{"formula": "cubic Na2Mg3Pb9S13 (sodium magnesium lead sulfide)", "sg": "P-43m", "case": "neutral S vacancy defect (VS), at the S-rich extreme", "xc": "ML-r2SCAN", "defect formation energy [eV]": 2.73}